Output of a DFT surrogate for known or invented materials.

| Crystal | Space group | Functional | Remark | Result |
|---|---|---|---|---|
| (010)-oriented Y3ScCo2SnRu surface | Cmmm | ML-r²SCAN | - | γ_surf 1.09 J/m2 |
| Se0.41Te0.3Si0.24S0.05 glass | - | ML-r2SCAN with HSE06's shift | a learned potential made the glass; this method failed a lab check | estimated Tauc gap energy E_T 1.27 eV |
| aluminum scandium oxynitride glass (Al0.53Sc0.47O0.814N0.458) | - | ML-HSE06 | a learned potential made the glass | estimated E_g including tail states 3.82 eV |
| TiZn3 contact to SiGe (100) | - | ML-r2SCAN with HSE06 band edges | this method failed a lab check | n-type Schottky barrier 0.50 eV |
| (010)-oriented Ba2SrS2O surface | Pmmm | ML-r2SCAN+rVV10 | - | IP 4.03 eV |
| Cu (001)/CaZrO3 (001) interface | - | ML-r2SCAN+rVV10 with HSE06 band edges | - | n-type Schottky barrier 1.81 eV |
| Ag2ZnSeS4 | Imma | ML-r²SCAN | - | plasma frequency 1.56 eV |
| Ho contact to 6H-SiC (0001) | - | ML-r²SCAN | - | interface energy per unit area 0.69 J/m2 |